These calculated values have been blurred a little, so none is exact

Q: What does approximate DFT (r2SCAN) give for Mo diffusing interstitially in rutile GeO$_{2}$ (charge state +5, unpaired electrons: 1) (remark: r2SCAN's barrier changed by +0.49 eV from the smaller supercell to the larger, so it may not be converged in the cell's size)?
A: The ΔE$_{m}$ ([0 1 0] direction) is 2.7 eV.